Machine-learning estimates, not calculations

Calculations on monoclinic HfSe₃(101̄) deposited on rhombohedral LaAlO₃(101̄4) with estimated r²SCAN+rVV10 yield a W_sep of 0.63 J/m^2.

With estimated r²SCAN+rVV10, we obtain for BaSO₄(100) covered by Ir(111) (remark: this method failed a lab check: a work of adhesion's change between two substrates) a W_sep of 0.57 J/m^2.

Calculations on rhombohedral MgAl₂Se₄(0001) deposited on cubic CaS(100) with estimated r²SCAN+rVV10 yield a W_sep of 0.25 J/m^2.

Calculations on P63/mmc AlTi4N3(0001) on Immm K2PtS2(001) with estimated r²SCAN+rVV10 (remark: this method failed a lab check: work of separation) yield a W_sep of 0.47 J/m^2.

Calculations on MAX-phase Ti₂GaN(0001) deposited on hexagonal ZrB₂(101̄1) with estimated r²SCAN+rVV10 yield a W_sep of 4.17 J/m^2.

Calculations on face-centered cubic Al(100) deposited on antifluorite Na₂O(111) with estimated r²SCAN+rVV10 (remark: this method failed a lab check: work of separation) yield a W_sep of 0.41 J/m^2.

With estimated r²SCAN+rVV10, we obtain for hexagonal TaB₂(101̄1) deposited on β-Li₃Sb(110) (remark: this method failed a lab check: work of separation) a W_sep of 1.41 J/m^2.

With estimated r²SCAN+rVV10, we obtain for hexagonal TiB₂(0001) deposited on 4H SiC(0001)A (remark: this method failed a lab check: work of separation) a W_sep of 5.65 J/m^2.